Learned estimates of DFT results for known or invented materials (not simulated directly)

ML-RPBE gives the (100) surface of ZrMn2Ge [Fm-3m] a *CO adsorption energy ΔE from RPBE of -1.8 eV.
ML-r²SCAN gives In2BiS3F3 [P2_1/c] an ε_∞ (r2SCAN) of 5.7.